{"compound": "film of Mo3S4 on CdSe(000-1)", "method": "ML-r2SCAN", "interface energy per unit area [J/m²]": 0.50}
{"compound": "In on diamond(111)", "method": "ML-r2SCAN", "interface energy per unit area [J/m²]": 3.54}
{"compound": "film of Ti3Cu4 on GaN(10-10)", "method": "ML-r2SCAN", "interface energy per unit area [J/m²]": -0.32}
{"compound": "TiZn2 on AlGaAs2(001)", "method": "ML-r2SCAN", "interface energy per unit area [J/m²]": 0.54}
{"compound": "film of PtIn2 on InP(001)", "method": "ML-r2SCAN", "interface energy per unit area [J/m²]": 0.94}
{"compound": "TiH2 on InAs(001)", "method": "ML-r2SCAN", "interface energy per unit area [J/m²]": 0.82}
{"compound": "NbSn2 on ZnS(001)", "method": "ML-r2SCAN", "interface energy per unit area [J/m²]": 0.79}
{"compound": "film of NbPtSi on 4H-SiC(000-1)", "method": "ML-r2SCAN", "interface energy per unit area [J/m²]": 1.95}
{"compound": "film of WSi2 on AlGaAs2(001)", "method": "ML-r2SCAN", "interface energy per unit area [J/m²]": 2.10}
{"compound": "film of ScPd2Ga on AlGaN2(0001)", "method": "ML-r2SCAN", "interface energy per unit area [J/m²]": 0.74}
{"compound": "film of Mg2Cu on CdSe(0001)", "method": "ML-r2SCAN", "interface energy per unit area [J/m²]": -0.74}
{"compound": "InP3 on AlGaN2(10-10)", "method": "ML-r2SCAN", "interface energy per unit area [J/m²]": 1.69}
{"compound": "film of VRh3 on ZnTe(001)", "method": "ML-r2SCAN", "interface energy per unit area [J/m²]": 0.92}
{"compound": "film of HfRh on Si(001), with segregated H", "method": "ML-r2SCAN", "interface energy per unit area [J/m²]": 0.24}
{"compound": "film of La on GaSb(001)", "method": "ML-r2SCAN", "interface energy per unit area [J/m²]": -3.62}
{"compound": "film of ZrRh3 on CdS(0001)", "method": "ML-r2SCAN", "interface energy per unit area [J/m²]": 0.08}